Within ML-r2SCAN+U and HSE06, SrNi4O8 in R-3m is found to have a static permittivity of 9.9.
Within ML-HSE06 with spin–orbit coupling, the In0.0625Al0.625Ga0.3125As–Zn0.625Mg0.375Se0.5625Te0.4375 heterointerface, pseudomorphic on In0.1875Ga0.8125As(001) (remark: this method failed a lab check) is found to have an electron barrier from the first layer into the second of 0.01 eV.
In0.5Ga0.5P/GaP on GaAs(001) was studied in ML-HSE06 with spin–orbit coupling (remark: this method failed a lab check), where its hole barrier from the first layer into the second equals -0.18 eV.
Within ML-r2SCAN+rVV10, tetragonal AgInS2(110)/orthorhombic NiSi(001) (remark: this method failed a lab check) is found to have a work of separation of 1.53 J/m².
CuBa2TeO6 in No. 2 was studied in ML-r2SCAN+U, where its hole mass equals 3.8 m_e.
The (001) surface of Fe5Co6Si in Immm was studied in ML-RPBE, where its adsorption energy of H by RPBE equals -0.48 eV.
Within ML-r2SCAN with HSE06 band edges, Ti2N on GaP(110) (remark: this method failed a lab check) is found to have an electron barrier of 1.14 eV.
Within ML-r2SCAN+rVV10, BaAgSeF in P4/nmm is found to have a predicted band gap of 1.74 eV.